# A fitted model's guesses for possibly hypothetical materials

| Crystal | Space group | Case | Method | Remark | Result |
|---|---|---|---|---|---|
| β-Al0.5Ga1.5O3/β-Al0.25In0.25Ga1.5O3 on β-Al0.25Ga1.75O3(010) | - | - | an ML model of a dielectric-dependent hybrid with spin–orbit coupling | this method failed a lab check | valence band discontinuity ΔEv (positive if higher in the first layer) 0.04 eV |
| Ge28B4C31 | P-43m, #215 | - | ML-r²SCAN | - | ε∞ (r2SCAN) 7.44 |
| Sb6As4S5 | Pmmn | - | ML-r2SCAN and r2SCAN+rVV10 | - | high-frequency dielectric constant ε∞ 15.7 |
| rock salt-structured KBr(001)/Re(0001) interface | - | - | ML-r2SCAN+rVV10 | this method failed a lab check | work of interfacial separation per unit area 0.47 J/m^2 |
| Sc4YTe5 | I4/m, #87 | - | ML-r²SCAN | - | rigidity modulus 29.0 GPa |
| LiLa3SiS7 | P63 | - | ML-HSEsol | - | ΔHf -2.01 eV atom⁻¹ |
| BeCoGeB3Pd4 | R-3m | - | ML-r²SCAN | - | bare plasma frequency ωpl 4.17 eV |
| Sn3Ag8Ba4GeSe16 | P1, #1 | (001) surface plane | ML-r2SCAN+rVV10 | - | ionization energy 5.18 eV |
| double-layer BaB2Se6 | - | - | ML-r2SCAN+rVV10 | this method failed a lab check | separation work 0.351 J/m^2 |
| a-SiO2/a-HfO2 interface with La–Pa oxide interlayer (cation ratio 50:50) | - | - | ML-r²SCAN | a learned potential made the glass; this method failed a lab check; the HfO2 is largely crystalline | ΔVth -0.347 V |
| Cr3C2(001) contact to HgF2(111) | - | - | ML-r2SCAN+rVV10 with HSE06 band edges | this method failed a lab check | n-type SBH -0.24 eV |
| junction between PbHfO3 and Sr0.5Ba0.5HfO3 grown on BaZrO3(001) | - | - | an ML model of a dielectric-dependent hybrid with spin–orbit coupling | this method failed a lab check | valence band discontinuity ΔEv (positive if higher in the first layer) 1.07 eV |
| P42/mnm TiO2(101) on P6/mmm CoGe(10-10) | - | - | ML-r2SCAN+rVV10 | this method failed a lab check | interface separation energy 1.40 J/m^2 |
| a-SiO2/a-HfO2 interface with Yb–Nb oxide interlayer (cation ratio 75:25) | - | - | ML-r²SCAN | a learned potential made the glass; this method failed a lab check; the HfO2 is largely crystalline | ΔVth -0.135 V |
| W2Si | Fddd | (133) surface | ML-r²SCAN | - | work function Φ 4.51 eV |
| C-ended antiperovskite-structured Ti3AlC(001)/Cu(111) interface | - | - | ML-r2SCAN+rVV10 | this method failed a lab check | work of interfacial separation per unit area 3.12 J/m^2 |
| ScSb4Se7 | P-3m1 | - | ML-r2SCAN+rVV10 | - | bare plasma frequency ωpl 1.77 eV |
| W3NiB3 | Cmcm | (130) surface | an ML model of the study of adsorption in HSE06 (starting from r2SCAN's structures) | - | DFT-HSE06 adsorption energy of atomic sulfur -2.56 eV |
| TiPb3O5 | Pmmn, #59 | - | ML-r²SCAN | - | rigidity modulus 19.6 GPa |
| PtSi on 4H-SiC(0001) | - | - | ML-r2SCAN with HSE06 band edges | this method failed a lab check | n-type SBH 1.83 eV |
| X1 oxyorthosilicate-structured La2SiO5(100)/CuAu(101) interface | - | - | ML-r2SCAN+rVV10 with HSE06 band edges | - | n-type SBH 3.19 eV |
| Sr3Zn4Sn8Ir6 | Cmmm | (010) surface | ML-r²SCAN | - | work function Φ 3.50 eV |
| Cd4RbP3 | R-3m, #166 | vacancy on the Cd sublattice | ML-HSE06 | further charges may be stable | transition level ε(1+/0) measured from the VBM 0.23 eV |
| a-SiO2/a-HfO2 interface with Ca–W oxide interlayer (cation ratio 50:50) | - | - | ML-r²SCAN | a learned potential made the glass; this method failed a lab check; the HfO2 is largely crystalline | ΔVth -0.493 V |